Values estimated by a neural network (not calculations):

monoclinic CaV₂O₄ [Cm]
functional: ML-r2SCAN+U
remark: without LO-TO splitting
highest zone-center phonon frequency: 655 cm⁻¹

orthorhombic SrPrCa₂O₅ [Pmma]
functional: ML-r2SCAN+U
remark: without LO-TO splitting
highest zone-center phonon frequency: 598 cm⁻¹